Surrogate-model predictions for real and hypothetical materials (not first-principles results):

[ML-r2SCAN+U and HSE06] HgTeO3 (space group Pm-3m): optical polarizability = 10.1 Å³ per formula unit
[ML-DFT-r2SCAN] Sr2AlIn2 (space group C2/m): Im(ε) at 633 nm = 21.4